Machine-learning estimates, not calculations

With surrogate r2SCAN+rVV10, we obtain for I4/mmm TiAl3(001) on I-42d AgGaTe2(101) (remark: this method failed a lab check: work of separation) a work of separation of 1.8 J/m².

Calculations on Ag₃AsS₄(010) covered by CaF₂(111) with surrogate r2SCAN+rVV10 yield a work of separation of 0.3 J/m².